Machine-learning estimates, not calculations

estimated HSE06 predicts that P on Si's site next to Se on Si's site in 4H-SiC has a neutral-state association energy of 0.47 eV. ML-HSE06 predicts that interstitial Mn beside a F interstitial in monoclinic HfO2 in P21/c has a binding energy associated with F_i(-1) + Mn_i(0) → F_i–Mn_i(-1) of 0.29 eV.